Surrogate-model predictions

{"compound": "β-gallium sesquioxide", "space_group": "C2/m, No. 12", "system": "La–Cu complex (La_Ga–Cu_i)", "method": "ML-estimated HSE06", "remark": "shallow levels aren't counted", "transition level ε(−1/+1) measured from the VBM [eV]": 4.06}
{"compound": "diamond cubic Si", "space_group": "Fd-3m", "system": "interstitial Co next to interstitial Co", "method": "ML-estimated HSE06", "remark": "shallow levels aren't counted", "transition level ε(0/+1) measured from the VBM [eV]": 0.77}
{"compound": "alpha-Al2O3", "space_group": "R-3c", "system": "Lu on Al's site next to interstitial Co", "method": "surrogate HSE06", "remark": "shallow levels aren't counted", "transition level ε(+2/+3) measured from the VBM [eV]": 1}
{"compound": "β-carborundum", "system": "Ge–Sc complex (Ge_Si–Sc_Si)", "method": "estimated HSE06", "remark": "shallow levels aren't counted", "transition level ε(−1/0) measured from the VBM [eV]": 0.47}
{"compound": "monoclinic HfO2", "space_group": "P21/c", "system": "Ta on Hf's site next to interstitial Cr", "method": "estimated HSE06", "remark": "shallow levels aren't counted", "transition level ε(+1/+2) measured from the VBM [eV]": 3.39}
{"compound": "C", "space_group": "Fd-3m", "system": "Mg on C's site next to Te on C's site", "method": "ML-predicted HSE06", "remark": "shallow levels aren't counted", "transition level ε(−2/−1) measured from the VBM [eV]": 5.23}
{"compound": "alpha-quartz silicon(IV) oxide", "space_group": "P3221, No. 154", "system": "Se–vacancy complex (Se_O–Va_Si)", "method": "ML-predicted HSE06", "remark": "shallow levels aren't counted", "transition level ε(0/+2) measured from the VBM [eV]": 2.72}
{"compound": "monoclinic ZrO2", "space_group": "P21/c", "system": "Ba on Zr's site next to Ge on Zr's site", "method": "ML-estimated HSE06", "remark": "shallow levels aren't counted", "transition level ε(0/+1) measured from the VBM [eV]": 0.65}
{"compound": "2H-aluminium nitride", "system": "Nb–K complex (Nb_Al–K_i)", "method": "ML-HSE06", "remark": "shallow levels aren't counted", "transition level ε(+2/+3) measured from the VBM [eV]": 2.39}
{"compound": "zinc-blende GaAs", "space_group": "F-43m", "system": "P on Ga's site next to interstitial vanadium (V, which isn't a vacancy)", "method": "ML-HSE06", "remark": "shallow levels aren't counted", "transition level ε(+1/+2) measured from the VBM [eV]": 0.29}
{"compound": "sinoite (disilicon dinitride oxide)", "system": "La–vacancy complex (La_Si–Va_Si)", "method": "ML-HSE06", "remark": "shallow levels aren't counted", "transition level ε(0/+1) measured from the VBM [eV]": 1.04}
{"compound": "B1 magnesium monoxide", "system": "Cd–Na complex (Cd_Mg–Na_i)", "method": "ML-estimated HSE06", "remark": "shallow levels aren't counted", "transition level ε(0/+1) measured from the VBM [eV]": 5.85}
{"compound": "wurtzite gallium mononitride", "system": "F–Hf complex (F_N–Hf_Ga)", "method": "ML-predicted HSE06", "remark": "shallow levels aren't counted", "transition level ε(+1/+3) measured from the VBM [eV]": 1.89}
{"compound": "hafnium zirconate", "space_group": "Pc, No. 7", "system": "Ag–Ba complex (Ag_Zr–Ba_Hf), ordered mixed crystal", "method": "surrogate HSE06", "remark": "shallow levels aren't counted", "transition level ε(−4/−3) measured from the VBM [eV]": 2.28}
{"compound": "diamond-cubic germanium", "system": "Te–vacancy complex (Te_Ge–Va_Ge)", "method": "ML-HSE06", "remark": "shallow levels aren't counted", "transition level ε(−2/−1) measured from the VBM [eV]": 0.43}